# Neural-network predictions for materials that may not exist (not simulated directly)

- Ba4HfV4O16 (C2/m): ML-r2SCAN shifted to the HSE06 gap RI at 589 nm (along c) 2.00
- Dy3LiSiSe7 (P6_3, No. 173): ML-r2SCAN shifted to the HSE06 gap optical absorption coefficient for vertical transitions at a wavelength of 589 nm 0.0 per μm
- RhPdAl2 (P-31m, No. 162): ML-DFT-r2SCAN volume per atom 13.9 Å³/atom
- ZnCu5Bi2S8 (P-43m, No. 215): ML-DFT-r2SCAN mean acoustic wave velocity 2.04 km/s
- PuH2I6 (C2/c, No. 15): ML-r2SCAN+rVV10 cohesive energy (E_coh) 2.51 eV per atom
- Rb4Au2SbP (Amm2, No. 38): ML-r2SCAN+rVV10 shifted to the HSE06 gap index of refraction at 589 nm 3.23
- ZnMo2O7 (P-1): ML-DFT-r2SCAN mean longitudinal optical phonon energy 57.7 meV
- Ra3(TaO4)2 (P-3m1, No. 164): ML-r2SCAN, of the electrons alone, at long wavelengths refractive index n 1.85
- SrRhPtSi2 (P4/nmm): ML-DFT-r2SCAN C66 67.0 GPa
- Sr4Ga4CuSnAu4 (Cmcm, No. 63): ML-DFT-r2SCAN ε2^inter(0.5 eV) 64
- trigonal MgI2(01-11) on orthorhombic ScAlN2(110) [wurtzite (10-10)]: ML-r2SCAN+rVV10 with HSE06 band edges ΔEc (film relative to the substrate) -0.37 eV
- Rb3Ba3Sb2AsS12 (R32, No. 155): ML-r2SCAN+rVV10 magnetization M 0.000 μ_B/atom
- Be3SSe2 (Fdd2, No. 43), (010) facet: ML-r2SCAN+rVV10 average surface stress (fxx + fyy)/2 (positive in tension) 0.36 N/m
- Ba2MnTe4Rh (Im-3m, No. 229): ML-DFT-r2SCAN widest phononic band gap 18 1/cm
- Mg2AuGa8 (P4/mmm): ML-DFT-r2SCAN compressional wave velocity 3.37 km/s
- Ho2ThAl2Co15Ir5 (R3m, No. 160): ML-DFT-r2SCAN (remark: 4f moments left out) Fermi-level spin polarization magnitude 49.5 %
- Cu2ZnGeSe2S2 (Pmn2_1, No. 31), F_Se center, defect formation energy minimized over growth conditions: ML-r2SCAN with HSE06 band edges (remark: further charges may be stable) E_f(q = 0, EF = E_VBM) 1.84 eV
- cubic ScPd3(100) with a monoclinic Sr2Ru3O10(100) overlayer, coincidence cell 2: ML-r2SCAN+rVV10 work function of the film minus that of the substrate -0.11 eV
- V4Ga3CuTe8 (Pmc2_1, No. 26): ML-DFT-r2SCAN −ε1/ε2 at 633 nm 0.00
- CaHfGe2O7 (C2): ML-DFT-r2SCAN effective mass of the electron polaron 0.73 mₑ
- ZnBeSe2 (Pmn2_1, No. 31), F_Se center: ML-r2SCAN+rVV10 with HSE06 band edges (remark: further charges may be stable) acceptor level (0/−1) below Ec 1.59 eV
- LiAu4Sn7 (P-43m): ML-DFT-r2SCAN ε2^inter(3 eV) 12.0
- YLi3S3 (R-3, No. 148): ML-DFT-r2SCAN mean phonon frequency 253 1/cm
- C3H9SBr (P2_1/m, No. 11): ML-r2SCAN with spin–orbit coupling spin-orbit-induced spin splitting in the valence band 0.00 meV
- Na6Pu2O7 (P-1): ML-r2SCAN shifted to the HSE06 gap ideal solar conversion efficiency of a 0.5 micron thick PV cell without phonon-assisted absorption 5.6 %
- Bi3Ti3O11 (Pn-3, No. 201): ML-DFT-r2SCAN density of states at the Fermi level 0.277 per eV per atom
- CuC4As2H4Cl2 (Pmmm, No. 47): ML-r2SCAN+rVV10 lattice vibrational free energy at 100 K 146.8 meV atom⁻¹
- Cs2Zn2Cd2Si2Te11 (P-1, No. 2): ML-r2SCAN shifted to the HSE06 gap birefringence Δn at 589 nm 0.63
- MnFe2Al3 (P2/m, No. 10): ML-DFT-r2SCAN mean phonon frequency 245 1/cm
- La3VO6 (R-3, No. 148): ML-r2SCAN+U cv at 298 K 0.372 J/(g K)
- Be2Cd4S3O3 (Cmc2_1, No. 36): ML-DFT-r2SCAN hole effective mass along the c axis 1.90 mₑ
- Pt(001) coating on rock salt-type CaO(110): ML-r2SCAN+rVV10 interfacial separation 2.28 angstrom